Estimated by a model fitted to DFT

With surrogate r2SCAN+rVV10, we obtain for a cubic K₂Pt(110)/SiC(110) [F4̄3m] stack a work of separation of 1.54 J/m². With surrogate r2SCAN+rVV10, we obtain for a cubic LaPd₃(100)/cubic ZnS(100) stack (remark: this method failed a lab check: work of separation) a work of separation of 1.61 J/m². With surrogate r2SCAN+rVV10, we obtain for a cubic Ge(110)/cubic Na₃OCl(110) stack a work of separation of 0.96 J/m². With surrogate r2SCAN+rVV10, we obtain for a cubic YNi₂(100)/rhombohedral ScAlCO(011̄2) stack (remark: this method failed a lab check: work of separation) a work of separation of 1.87 J/m². With surrogate r2SCAN+rVV10, we obtain for a hexagonal YCu₅(0001)/cubic Co₂MnSi(111) stack a work of separation of 3.57 J/m². Calculations on a trigonal Ta₂N(101̄0)/hexagonal YCu₅(101̄0) stack with surrogate r2SCAN+rVV10 yield a work of separation of 3.19 J/m². With surrogate r2SCAN+rVV10, we obtain for a TaN(112̄0) [P6̄m2]/cubic ScAl₃(111) stack a work of separation of 3.44 J/m². With surrogate r2SCAN+rVV10, we obtain for a hexagonal Ti₃SiC₂(0001)/cubic LuMg(100) stack a work of separation of 3.69 J/m². Calculations on a cubic Ti₃AlN(111)/orthorhombic MgNb₂O₆(100) stack with surrogate r2SCAN+rVV10 (remark: this method failed a lab check: work of separation) yield a work of separation of 1.62 J/m². With surrogate r2SCAN+rVV10, we obtain for a monoclinic Li₃TaO₄(001)/tetragonal Cu₂CdGeTe₄(001) stack a work of separation of 0.61 J/m². Calculations on a tetragonal BaTiO₃(110)/tetragonal CdSnP₂(110) stack with surrogate r2SCAN+rVV10 yield a work of separation of 1.1 J/m². Calculations on a cubic TiN(100)/cubic Pd₁₃Te₃(100) stack with surrogate r2SCAN+rVV10 yield a work of separation of 2.1 J/m². With surrogate r2SCAN+rVV10, we obtain for a cubic Pt(100)/orthorhombic BaTiO₃(100) stack (remark: this method failed a lab check: work of separation) a work of separation of 2.14 J/m². With surrogate r2SCAN+rVV10, we obtain for Fm-3m K2SnCl6(100) on F-43m NdPdBi(110) a work of separation of 0.78 J/m². With surrogate r2SCAN+rVV10, we obtain for a tetragonal WSi₂(001)/cubic KBr(110) stack (remark: this method failed a lab check: work of separation) a work of separation of 0.4 J/m². With surrogate r2SCAN+rVV10, we obtain for Os(0001) bonded to Ta₂B(101) (remark: this method has passed no lab check, and failed one on pairs that react) a work of separation of 5.32 J/m². Calculations on Fm-3m Ag(111) on I-42d CuGaSe2(110) with surrogate r2SCAN+rVV10 (remark: this method failed a lab check: work of separation) yield a work of separation of 0.96 J/m². With surrogate r2SCAN+rVV10, we obtain for a rhombohedral AgScO₂(011̄2)/rhombohedral MgAl₂Se₄(0001) stack a work of separation of 0.39 J/m². Calculations on P63/mmc Ti(0001) on P-6m2 GaSe(0001) with surrogate r2SCAN+rVV10 (remark: this method failed a lab check: work of separation) yield a work of separation of 1.79 J/m². Calculations on an orthorhombic PtGe₂(110)/tetragonal NdOBr(001) stack with surrogate r2SCAN+rVV10 (remark: this method failed a lab check: work of separation) yield a work of separation of 0.26 J/m². Calculations on a hexagonal LiPd(101̄1)/orthorhombic Co₂Si(101) stack with surrogate r2SCAN+rVV10 yield a work of separation of 3.06 J/m². Calculations on P63/mmc V2GaC(0001) on Ibam V6Si5(010) with surrogate r2SCAN+rVV10 yield a work of separation of 5.15 J/m². Calculations on a trigonal SnSe₂(0001)/cubic Xe(111) stack with surrogate r2SCAN+rVV10 yield a work of separation of 0.15 J/m². With surrogate r2SCAN+rVV10, we obtain for Ca(111) bonded to Ta-terminated Ta₂N(101̄1) (remark: this method has passed no lab check, and failed one on pairs that react) a work of separation of 2.52 J/m².